These calculated values have been blurred a little, so none is exact.

The approximate PBE0 binding energy (positive if they attract) (Be_Al(-1) + Ge_Al(+1) → Be_Al–Ge_Al(0)) for the Be_Al–Ge_Al center in wurtzite AlN is about 0.87 eV.
Question: For the B_Al–C_N center in 2H-AlN, what is the transition level above valence band (+2/0) in approximate DFT-r2SCAN? Answer: about 0.58 eV.
In the approximate DFT-HSE06 description of the Cl_O–Ga_Zr center in monoclinic ZrO₂ (P2₁/c, monoclinic), the metastable transition level below conduction band (+3/+2) is about 4.6 eV.
In the case of orthorhombic RuP₂(010) deposited on trigonal SnSe₂(0001), the conduction offset (film less substrate) from approximate r²SCAN+rVV10 with HSE06 band edges is about 0.1 eV.
In the case of orthorhombic AlGaN₂(010) [wurtzite (10-10)] deposited on SiO₂(001) [I4̄2d], the conduction offset (film less substrate) from approximate r²SCAN+rVV10 with HSE06 band edges is -0.9 eV.
